ML estimates for real and hypothetical materials

## Im-3m Ta(110) on P63/mmc MoS2(0001)
ML-r²SCAN+rVV10 results
shortest distance across the interface: 2.42 Å

## Co₃RhSi₄ (Pm, No. 6)
ML-r²SCAN results
cohesive energy E_c: 5.29 eV atom⁻¹

## GdRuGe (Pnma, No. 62)
ML-r²SCAN results
figure of merit ρ_0λ: 20.1 ×10⁻¹⁶ Ω m²

## Al₃Ir₂Zn (P2/m, No. 10)
ML-r²SCAN results
real part of the dielectric function at 633 nm: 0.3

## Hf₃Cu₄Ge₆ (R3̄m, No. 166)
ML-r²SCAN results
SOC-corrected formation energy: -0.32 eV atom⁻¹

## ZnSe(110) with a BeAl₂O₄(010) overlayer, coincidence cell 2
ML-r²SCAN+rVV10 results
shortest distance across the interface: 1.97 Å

## TiNbMnF (I4/mcm, No. 140)
ML-r²SCAN results
mean atomic volume: 13.9 A^3/atom

## Ba6SbP3 (R3)
ML-r²SCAN+rVV10 results
c_v at 298 K: 0.233 J g⁻¹ K⁻¹